Output of a DFT surrogate for known or invented materials (not first-principles results)

Formula, Space group, Functional, Result
Ir2InP2(103) slab, #139, ML-r2SCAN, work function 4.67 eV
Pd6RhTa2, #12, ML-r2SCAN, plasma frequency 3.37 eV